Surrogate-model predictions for possibly hypothetical materials

Ta₆Nb₅S (space group Immm, no. 71), (001) face by ML-RPBE → E_ads(H) from RPBE -0.93 eV
Zr3SnGe6CO24 (space group Immm) by ML-r²SCAN → predicted band gap 2.51 eV
amorphous Ga₀.₆₈P₀.₁₈Ge₀.₁₄O₁.₇₅ by ML-r2SCAN with HSE06's shift (remark: a learned potential made the glass; this method failed a lab check) → predicted optical band gap Eg from the Tauc plot 4.17 eV
BaAg₂SnS₄ (space group I222, no. 23) by ML-r²SCAN → electron effective mass 0.29 mₑ
FeRu on amorphous SiO2 by ML-r²SCAN (remark: a learned potential made the glass; this method failed a lab check) → effective work function (EWF) 4.38 eV
β-Al₁.₅Ga₀.₅O₃–β-Al₀.₂₅In₀.₅Ga₁.₂₅O₃ heterointerface, pseudomorphic on β-Al₀.₂₅Ga₁.₇₅O₃(001) by an ML model of a dielectric-dependent hybrid with spin–orbit coupling (remark: this method failed a lab check) → conduction band step from β-Al₁.₅Ga₀.₅O₃ to β-Al₀.₂₅In₀.₅Ga₁.₂₅O₃ -1.51 eV
chalcopyrite MgGeP₂, (110) face by an ML model of the study of adsorption in HSE06 (starting from r2SCAN's structures) → adsorption energy E_ads of Cl at the HSE06 level -0.79 eV
HV3O8 (space group P21/c), (001) surface by ML-r²SCAN → ionization potential 8.52 eV
Mg₆PdPt₂ (space group P-3m1, no. 164) by ML-r²SCAN → plasma frequency ωp 6.12 eV
Cu(111) on SiO2(0001) (quartz structure) by ML-r2SCAN+rVV10 (remark: this method failed a lab check) → interfacial cleavage energy 0.32 J/m2
Sr₀.₅Ca₀.₅ZrO₃–AgNbO₃ heterointerface, pseudomorphic on LaScO₃(001) by an ML model of a dielectric-dependent hybrid with spin–orbit coupling (remark: this method failed a lab check) → valence band step from AgNbO₃ to Sr₀.₅Ca₀.₅ZrO₃ -1.33 eV
Be7ZnTe8 (space group F-43m), Te on Zn's site by ML-HSE06 (remark: further charges may be stable) → transition level ε(1+/0) measured from the VBM 0.62 eV
SmLuO₃ (space group Pnma, no. 62) by ML-r²SCAN → r2SCAN electronic dielectric constant 4.27
monolayer WSi2N4 on NiTe2 by ML-r2SCAN+rVV10 → work of separation without relaxation 0.28 J/m2
RuAl(110)–single-layer phosphorene interface by ML-r2SCAN+rVV10 → work of separation without relaxation 3.83 J/m2
Tc3Al on amorphous HfO2 by ML-r²SCAN (remark: a learned potential made the glass) → ideal work of separation with unrelaxed surfaces 2.43 J/m2